crystal  space group  case  theory  ionization potential (IP) [eV]
Zr₄SnGe₃O₁₆ (112̄1) surface  #156  from the bulk band edges  ML-hybrid DFT (HSE06)  8.46
Ca₂TeSe (1 0 0) surface  #59  from the bulk band edges  ML-hybrid DFT (HSE06)  4.96